Surrogate-model predictions

surrogate HSE06 gives interstitial Cr next to interstitial H in monoclinic HfO2 [P21/c] (remark: shallow levels aren't counted) an E(0/+) - E_VBM of 3.72 eV. estimated HSE06 gives the complex formed by Bi at the C position and Sc at the Si position in 4H-SiC a binding energy Eb (Fermi energy at the valence band edge, positive = bound) of 1.41 eV.